Estimated by a model fitted to DFT

formula	functional	remark	W_sep [J/m2]
Ta5N6(0001) on top of LaZn(110)	estimated r2SCAN+rVV10	-	2.53
YOF(0001) on top of Bi2Ti4O11(201)	estimated r2SCAN+rVV10	-	0.76
V3B4(001) on top of CoSi2(110)	estimated r2SCAN+rVV10	-	4.47
PbClF(001) on top of LiCoO2(10-14)	estimated r2SCAN+rVV10	-	0.48
Rb2HgO2(001) on top of La2O2Se(01-11)	estimated r2SCAN+rVV10	-	0.3
TiAl(101) on top of TiSi(210)	estimated r2SCAN+rVV10	-	3.07
Er(10-11) on top of Be2C(111)	estimated r2SCAN+rVV10	this method failed a lab check: work of separation	1.84
Ir3Ge7(100) on top of InGaSb2(001) [zincblende (100)]	estimated r2SCAN+rVV10	this method failed a lab check: work of separation	1.47
SrHg(110) on top of Er(0001)	estimated r2SCAN+rVV10	-	1.69
Pm-3m ThTe(111) on C2/m Pt3Si(11-1)	estimated r2SCAN+rVV10	-	4.51
Fm-3m Ag(111) on I4/mmm BaO2(110)	estimated r2SCAN+rVV10	this method failed a lab check: work of separation	0.59
NiAl(111) on top of hexagonal La(0001)	estimated r2SCAN+rVV10	-	3.47
P63/mmc Co(0001) on R-3m NaInSe2(10-14)	estimated r2SCAN+rVV10	this method failed a lab check: work of separation	1.41
Hf3Al3C5(0001) on top of WB2(0001)	estimated r2SCAN+rVV10	-	3.61
R-3m MoB2(01-12) on I-42d CuBS2(110)	estimated r2SCAN+rVV10	this method failed a lab check: work of separation	1.69
NdOBr(001) on top of NaHoS2(10-14)	estimated r2SCAN+rVV10	-	0.38
Cu(111) on top of Na2Te(111)	estimated r2SCAN+rVV10	this method failed a lab check: work of separation	0.65
HfN(100) on top of hexagonal BN(0001)	estimated r2SCAN+rVV10	this method failed a lab check: work of separation	0.46
YB12(110) on top of Nb2O5(100)	estimated r2SCAN+rVV10	this method failed a lab check: work of separation	2.07
Fm-3m Al(100) on Fd-3m Si(100)	estimated r2SCAN+rVV10	this method failed a lab check: work of separation	2.61
Ni3Si(100) on top of TiSi2(001) [Fddd]	estimated r2SCAN+rVV10	-	5.13
Ti(10-11) on top of Ni3P(110)	estimated r2SCAN+rVV10	-	4.25
Fm-3m MgSe(100) on P63/mmc WSe2(0001)	estimated r2SCAN+rVV10	-	0.32
SrMg2N2(0001) on top of c-BN(100)	estimated r2SCAN+rVV10	-	2.73
Pnma NdBO3(101) on Pm-3m Ca3BiN(100)	estimated r2SCAN+rVV10	-	1.25
LuPd(110) on top of MoB(001)	estimated r2SCAN+rVV10	-	3.24
Fm-3m Pb(100) on P63mc InN(10-10)	estimated r2SCAN+rVV10	this method failed a lab check: work of separation	1.2
Pm-3m ScPt3(111) on Pm-3m ScPd3(111)	estimated r2SCAN+rVV10	-	4.23
Pnma FeB(210) on Fm-3m ThN(100)	estimated r2SCAN+rVV10	-	2.45
Ir2P(111) on top of Sn(110)	estimated r2SCAN+rVV10	-	2.5
Pm-3m NbRh3(100) on Fd-3m YPt2(111)	estimated r2SCAN+rVV10	-	4.31
Pm-3m VIr3(111) on P63/mcm Nb5N6(0001)	estimated r2SCAN+rVV10	-	3.07